Throughout this document, values are a machine-learned model's estimates of what the named functional would produce, not calculations or measurements. Some random noise has been added.

Applied to an interface holding C at a coverage of 0.40 ML between Hf(0001) and LiCl(001) (rock salt structure) (remark: not checked against measurements), ML-estimated r2SCAN gives the relaxed separation work (lower of the values for leaving the impurity on the film or on the substrate) as about 0.35 J/m2.
We report the ML-estimated r2SCAN+rVV10 work of separation for Ti-ended Ti2AlC(0001) (211 MAX structure) coated with Pt(111), with 7.1 atoms of Cl per square nanometre at the boundary (remark: this method has passed no lab check, and failed one on pairs that react) as 0.2 J/m2.
Modelling the interface between Bi(0001) and MnP-type NiSi(111) containing C at 7.9 atoms per nm² (remark: not checked against measurements) with ML-estimated r2SCAN, one finds that the relaxed separation work (lower of the values for leaving the impurity on the film or on the substrate) is 0.27 J/m2.
For the relaxed separation work (lower of the values for leaving the impurity on the film or on the substrate) for the interface between Pt(111) and Nb2O5(111) (B-type pentoxide structure) containing 7.9 B atoms per square nanometre (remark: this method failed a lab check: a work of adhesion's change between two substrates), the ML-estimated r2SCAN+rVV10 value is 1.95 J/m².
Within the ML-estimated r2SCAN+rVV10 approximation, the relaxed film-substrate work of separation for the Mg(0001)/CrB-type YSi(010) junction incorporating S at 3/4 monolayer coverage (remark: this method has passed no lab check, and failed one on pairs that react) takes the value 1.36 J/m².
With the ML-estimated r2SCAN functional, the relaxed work of adhesion for corundum-type Al2O3(0001) coated with TiN(001), with 0.29 ML of N at the boundary (remark: not checked against measurements) works out to about 0.73 J/m2.
